According to ML-DD-RSH-CAM, Se on Hg's site in HgMgSe2 (Pna21) (remark: further charges may be stable) has a (0/+1) donor level above the valence band of 0.80 eV.

According to ML-r²SCAN with HSE06's shift, non-crystalline Sr0.55Ti0.24Ta0.12Al0.09O1.47 (remark: a learned potential made the glass; this method failed a lab check) has an estimated Tauc gap of 4.81 eV.

According to ML-r²SCAN, Hg4CdZn7Ca4S16 (C2, No. 5) has a Tr(κ_L)/3 of the isotopically pure material at 300 K (BTE, r2SCAN functional) of 0.93 W m-1 K-1.

According to ML-r²SCAN+rVV10, GdNbO4(110) [C2/c] with a MgO(100) [Fm-3m] overlayer (remark: this method failed a lab check) has an interfacial work of separation of 0.95 J/m^2.

At the ML-r²SCAN level, CdCuAl4 intermetallic (I4/mmm, No. 139) shows a room-temperature resistivity of 6.2 μΩ-cm.

At the ML-HSE06 with spin-orbit coupling where it matters, over all directions level, Ni6SiO8 (F-43m) shows a CBM effective mass of 0.99 m0.

At the ML-r²SCAN and r²SCAN+rVV10 level, Ca3Ga2As4 (C2/c) shows an optical permittivity ε_opt of 9.8.

At the ML-r²SCAN+rVV10 level, Na2KBS3 (Pm, No. 6) shows an effective mass of holes of 1.80 m0.

At the ML-r²SCAN level, the (112) surface of Rh2RuFe3Ti8Sm4 (I4/mmm, No. 139) shows a work function of 3.22 eV.

At the ML-r²SCAN level, the (201) surface of Ca4Pd2Ag intermetallic (Cm, No. 8) shows a work function of 2.82 eV.

According to ML-r²SCAN, Bi2YPd3 (Cmmm) has a Drude plasma energy ħΩ_p of 4.22 eV.

According to ML-r²SCAN, an amorphous SiO2–HfO2 dielectric stack incorporating a layer of B–Dy–O with cation fractions of 75% B and 25% Dy (remark: a learned potential made the glass; this method failed a lab check; the HfO2 is largely crystalline) has a ΔV_T of -0.230 V.

At the ML-HSE06+SOC level, the In0.4375Al0.5625As0.75Sb0.25/Cd0.75Hg0.25S heterojunction, (001) orientation, at the in-plane lattice constant of InSb (remark: this method failed a lab check) shows a conduction band offset ΔE_c (positive if lower in In0.4375Al0.5625As0.75Sb0.25) of -0.48 eV.

According to ML-r²SCAN with HSE06 band edges, a lithium atom occupying a zinc lattice site (Li_{Zn}) in HgZnS2 (mercury zinc sulfide) (Pmn21, No. 31) (remark: further charges may be stable) has a (−1/0) acceptor level above the valence band of 0.03 eV.

At the ML-r²SCAN+rVV10 level, amorphous Zn79Ge18Zr3 oxide (remark: a learned potential made the glass) shows an E-modulus of 87 GPa.

According to ML-r²SCAN+rVV10 with HSE06 band edges, a lanthanum atom occupying a calcium lattice site (La_{Ca}) in CaAl2Te4 (calcium aluminum telluride) (P4/nbm, No. 125) (remark: further charges may be stable) has a (0/+1) donor level above the valence band of 1.97 eV.

According to ML-r²SCAN, NiFeSiP (Pmc21, No. 26) has a bulk modulus B of 192 GPa.

According to ML-r²SCAN+rVV10, non-crystalline Si0.29Te0.39Se0.32 (remark: a learned potential made the glass) has an E-modulus of 13.6 GPa.

According to ML-r²SCAN+rVV10, amorphous Si42Al35N23 oxide (remark: a learned potential made the glass) has an E-modulus of 80 GPa.

At the ML-r²SCAN level, non-crystalline Ga0.31Sr0.31Zn0.22Si0.16O1.31 (remark: a learned potential made the glass) shows a static relative permittivity of 10.9.

According to ML-r²SCAN+rVV10 with HSE06 band edges, Fm-3m Co2MnSn(100) on F-43m BP(100), fit 2 (remark: this method failed a lab check) has an E_c − E_F at the interface of 1.18 eV.

According to ML-r²SCAN+U and HSE06, WO5S (P-1, No. 2) has a static relative permittivity of 12.0.

At the ML-r²SCAN level, FrZr2Tl2F9 (francium zirconium thallium fluoride) (P-3, No. 147) shows a CBM effective mass of 1.25 m0.

According to ML-r²SCAN+rVV10, La3YBi5 intermetallic (P63/mcm, No. 193) has a G-modulus of 28.0 GPa.

According to ML-r²SCAN on a learned potential's paths, In migration by the interstitial mechanism in Ga3InP4 (P-43m) (charge: 3, path: the easiest) has a migration energy ΔE_m of 0.88 eV.

According to ML-r²SCAN, amorphous Al58Si23Sc19 oxide (remark: a learned potential made the glass) has a ΔE_f of -3.18 eV/atom.

According to ML-HSE, rhombohedral Ge4Sb2Te7 has an estimated electronic band gap of 0.36 eV.

According to ML-r²SCAN, amorphous Sb45La38Ti17 oxide (remark: a learned potential made the glass) has a ΔE_f of -2.71 eV/atom.

According to ML-r²SCAN+rVV10, Sn2Ga2Ba4Ge3As6 (R3m, No. 160) has an estimated electronic band gap of 0.00 eV.

According to ML-r²SCAN+rVV10, non-crystalline Ta0.08Si0.07As0.37Te0.48 (remark: a learned potential made the glass) has a density of 5.34 g/cm3.

At the ML model of a dielectric-dependent hybrid+SOC level, the β-AlGa0.75In0.25O3/β-Ga2O3 heterojunction, (010) orientation, at the in-plane lattice constant of β-Al0.25In0.25Ga1.5O3 (remark: this method failed a lab check) shows a conduction band offset ΔE_c (positive if lower in β-AlIn0.25Ga0.75O3) of -0.62 eV.

At the ML-r²SCAN level, ZnW2O6 (P21/c) (at 300 K) shows a lattice thermal conductivity κ_pure of isotopically pure material of 5.1 W m-1 K-1.